Calculated results with some random noise added

monoclinic HfO2, In_Hf-Ta_Hf complex by approximate HSE06 -> binding energy associated with In_Hf(-1) + Ta_Hf(0) → In_Hf–Ta_Hf(-1) 0.61 eV
α-quartz SiO2, complex of substitutional As on the Si sublattice and P on the Si site by approximate HSE06 -> fixed-charge binding energy (q = +2) -1.17 eV